# Properties predicted by machine learning for real and hypothetical materials (not first-principles results)

[ML-r²SCAN] Ru5Hf4Mo (P4/mmm, no. 123): product of resistivity and electron mean free path along the most favourable axis = 13.5 ×10⁻¹⁶ Ω m²
[ML-r²SCAN] TeNiRhAs2 (Immm, no. 71): product of resistivity and electron mean free path along the most favourable axis = 14.5 ×10⁻¹⁶ Ω m²
[ML-r²SCAN] Pt3Pd2Ag5Ba20 (P4/mmm, no. 123): product of resistivity and electron mean free path along the most favourable axis = 44.6 ×10⁻¹⁶ Ω m²
[ML-r²SCAN] Au3CaSi (I4mm, no. 107): product of resistivity and electron mean free path along the most favourable axis = 12.4 ×10⁻¹⁶ Ω m²
[ML-r²SCAN] Al2CuPt9 (P4/mmm, no. 123): product of resistivity and electron mean free path along the most favourable axis = 8.0 ×10⁻¹⁶ Ω m²
[ML-r²SCAN] YPt4Te5 (P4/mmm): product of resistivity and electron mean free path along the most favourable axis = 16.7 ×10⁻¹⁶ Ω m²
[ML-r²SCAN] RuSc2Si (P4/mmm, no. 123): product of resistivity and electron mean free path along the most favourable axis = 14.8 ×10⁻¹⁶ Ω m²
[ML-r²SCAN+rVV10] Sr3La2Te3 (Pmmm, no. 47): product of resistivity and electron mean free path along the most favourable axis = 23.7 ×10⁻¹⁶ Ω m²
[ML-r²SCAN] CaBe2Ge2-type Pt2LaGe2: product of resistivity and electron mean free path along the most favourable axis = 10.4 ×10⁻¹⁶ Ω m²
[ML-r²SCAN] ZnIr12Cu3 (Cmmm, no. 65): product of resistivity and electron mean free path along the most favourable axis = 7.3 ×10⁻¹⁶ Ω m²
[ML-r²SCAN] Ce4HfP5 (I4/mmm): product of resistivity and electron mean free path along the most favourable axis = 22.9 ×10⁻¹⁶ Ω m²
[ML-r²SCAN] Zr10Ga6Co3Ni5 (P-6): product of resistivity and electron mean free path along the most favourable axis = 16.9 ×10⁻¹⁶ Ω m²